Estimates from a network trained on simulations for possibly hypothetical materials.

At the ML-r2SCAN+rVV10 with HSE06 band edges level, Ga(010) deposited on rhombohedral perovskite-type LaAlO3(10−14) shows an electron barrier of 1.44 eV.

According to ML-r2SCAN+rVV10, Cd(BH3)4Cl2 (No. 33) has a hole mass of 3.6 m_e.